| Compound | Space group | System | Theory | Remark | Result |
|---|---|---|---|---|---|
| Au (gold) | I4/mmm | dilute S impurity | ML-r2SCAN meta-GGA | - | solution enthalpy referenced to the pure solute element 1.42 eV |
| Ce3HfTe2N4 | P-1 | - | ML-HSE06 hybrid DFT | - | estimated electronic band gap 1.17 eV |
| non-crystalline SiTaAlOx (Si:Ta:Al = 55:40:5) | - | - | an ML model of a learned potential | - | density ρ 4.09 g/cm^3 |
| TaN (10-10) [P-62m] contact on BaHBr (001) | - | - | ML-r2SCAN+rVV10 with HSE06 band edges | this method failed a lab check | n-type Schottky barrier height 1.27 eV |
| Ti2Al5Si | Pbam | - | ML-r2SCAN meta-GGA | - | ħω_p 4.70 eV |
| La2Zn5Ga4Cu8Ir2 | P4/nmm | - | ML-r2SCAN meta-GGA | - | ρ(300 K) 29.4 μΩ cm |
| Sb14PtC3 | P63/mmc | - | ML-r2SCAN+rVV10 | - | compression modulus 57 GPa |
| K3Na4Sn3(BF4)F18 | Imm2 | - | ML-HSE06 hybrid DFT | - | estimated electronic band gap 7.28 eV |
| spinel zinc cobaltite | - | - | ML-r2SCAN meta-GGA | - | electron effective mass 0.99 m_0 |
| Sc3Al8Ga6Ag | P6/mmm | - | ML-r2SCAN meta-GGA | - | compression modulus 87 GPa |
| CaMgF4 | C2/c | - | ML-r2SCAN+U | without LO-TO splitting | highest Γ-point phonon frequency 522 cm^-1 |
| AgCr5S8 | P21/m | - | ML-G0W0 with spin-orbit coupling | - | estimated electronic band gap 1.46 eV |
| Mg3Ru3Si2P | P-62m | - | ML-r2SCAN meta-GGA | - | estimated electronic band gap 0.00 eV |
| non-crystalline Ga–As–S (45 at.% Ga, 45 at.% As and 10 at.% S) | - | - | ML-r2SCAN+rVV10 | a learned potential made the glass | ΔE_form -0.26 eV atom⁻¹ |
| Y3BO6 | Cmc21 | (111) surface | ML-r2SCAN meta-GGA | - | γ_surf 1.09 J/m² |
| BaSiSe2S | Pnma | S and Se on each other's sites, charge: 0 | ML-r2SCAN+rVV10 | - | swap energy ΔE_swap for two nearby atoms 0.15 eV |